Crystal & Symmetry & Method & Remark & Result \\
\hline
tetragonal PdCr(NH₃)₄O₄ & No. 141 & ML-r2SCAN+rVV10 & - & hole mass 9.0 m_e \\
rocksalt NdS(100) surface & - & ML-r2SCAN+rVV10 & - & surface energy 0.80 J/m2 \\
tetragonal Ba₃HfSb₄O₁₅ & No. 127 & ML-HSE06 & - & predicted band gap 3.00 eV \\
melt-quenched amorphous MgON (53.2 at.% Mg, 34.2 at.% O and 12.6 at.% N) & - & ML-HSE06 & a learned potential made the glass & predicted gap with tail states 2.83 eV \\